Surrogate-model predictions

Task: estimate the ML-r2SCAN+rVV10 result for P63/mmc Tc(0001) on P21 HfZrO4(001) [ferroelectric hafnia (100)] (remark: this method failed a lab check: work of separation).
Answer: work of separation 1.9 J/m²

Q: What does ML-r2SCAN+rVV10 give for cubic RhSi(111) grown on rhombohedral Sb(0001)?
A: The work of separation is 1.72 J/m².

Q: What does ML-r2SCAN+rVV10 give for hexagonal Mg(0001) grown on orthorhombic Ag$_{2}$BaSnS$_{4}$(010) (remark: this method failed a lab check: work of separation)?
A: The work of separation is 0.98 J/m².

Q: What does ML-r2SCAN+rVV10 give for monoclinic ZrMo$_{2}$O$_{8}$(20$\bar{1}$) grown on cubic ZnS(111)A?
A: The work of separation is 1.14 J/m².